None of the values below was calculated or measured; each is a machine-learned estimate of what the named method would yield. Some random noise has been added.

Question: For an interstitial Cl atom at the interface of Si(001) with an overlayer of Ta2Si (remark: an idealized interface), what is the interfacial dopant segregation energy in estimated r2SCAN? Answer: -1.1 eV.
Q: What is the estimated HSE06 pair binding energy for interstitial Li and a substitutional Bi atom in adjacent positions in the silicon lattice (remark: all defects neutral)? A: 0.1 eV.
Result for a single F interstitial added to a vacancy with two C on neighbouring lattice sites in germanium (remark: all defects neutral), estimated HSE06 level, stepwise interstitial binding energy: 2.1 eV.
With estimated HSE06, the binding energy of the added interstitial for the Zr interstitial bound to a vacancy decorated with two As on adjacent substitutional sites in silicon (remark: all defects neutral) is about 2.4 eV.
Applied to one Sn atom in place of a host Si atom in the interfacial region of Y2In (relaxed from COD 1539401)/Si(001) (remark: an idealized interface), estimated r2SCAN gives the segregation energy (best interface site versus semiconductor bulk, negative values favour pile-up) as 0.1 eV.
[estimated r2SCAN+rVV10] The film-substrate work of separation (including relaxation, with the impurity remaining on the surface where it is more stable) for an overlayer of NiAl(110) on K-ended KMgF3(001) (cubic perovskite structure) with 7.4e14 atoms/cm² of Ti at the buried interface (remark: this method failed a lab check: a work of adhesion's change between two substrates) is about 0.91 J/m².
For reference, the estimated HSE06 pair binding energy (neutral charge states, negative if unbound) for Ge occupying one Cu site next to W at an interstitial site in Cu2O is about 1.4 eV.
We report the estimated r2SCAN relaxed film-substrate work of separation for Cu(111)/Zr-ended aluminium diboride-type ZrB2(0001) with 8.2 atoms/nm² of Mg between film and substrate (remark: not checked against measurements) as 2.1 J/m².
Result for the Hf_i defect and substitutional Y on the Ge site side by side in SiGe (F-43m), estimated HSE06 level, defect binding energy (pair and separate parts all uncharged, positive means bound): about 2.8 eV.
For CuPd(110) in contact with rutile-type MgF2(101) across an interface containing N impurities at 3.9e14 cm⁻² (remark: this method failed a lab check: a work of adhesion's change between two substrates), the estimated r2SCAN+rVV10 relaxed interfacial work of separation is 0.4 J/m².
The estimated r2SCAN data give the separation energy per unit area (after relaxation, impurity kept on the side that minimizes the energy) for Ag(111) bonded to SnO2(100) (rutile structure) with 11.9 atoms/nm² of B in between (remark: not checked against measurements) as 1.0 J/m².
Estimated film-substrate work of separation (including relaxation, with the impurity remaining on the surface where it is more stable) for the interface between Ba(110) and Sc2O3(110) (bixbyite structure) containing 1/2 ML of S (remark: this method failed a lab check: a work of adhesion's change between two substrates) (estimated r2SCAN+rVV10): 1.14 J/m².
The short answer is that the estimated HSE06 attachment energy (one extra neutral interstitial joining a neutral cluster, positive if bound) for the defect in Ge made by adding the Pd_i defect to a vacant site bordered by three N in substitutional positions is 1.72 eV.
The estimated r2SCAN prediction for the relaxed film-substrate work of separation of the Cu(001)/fluorite-type CaF2(111) stack with 1/2 ML of Mn between the layers (remark: not checked against measurements) is about 1.0 J/m².
In this work, the work of separation (relaxed, with the impurity staying on whichever surface gives the lower energy) for the Cd(0001)/RhSi(001) (FeSi structure) interface after the addition of B impurities at 1.4e15 cm⁻² (remark: not checked against measurements) at the estimated r2SCAN level is 0.57 J/m2.
The estimated HSE06 prediction for the binding energy of the 1NN complex of the V_Ge defect with Sr on the Ge sublattice in rutile GeO2 (remark: all defects neutral) is about 1.72 eV.
For the first-neighbour pair formed by an extra Zn atom between lattice sites and the Ti interstitial in cuprite Cu2O (remark: all defects neutral), the estimated HSE06 pairwise binding energy is 1.3 eV.
Going by estimated HSE06, the incremental interstitial binding energy for the Pd_i defect held at a vacancy with four Ga on neighbouring lattice sites in Ge (remark: all defects neutral) should be 2.93 eV.
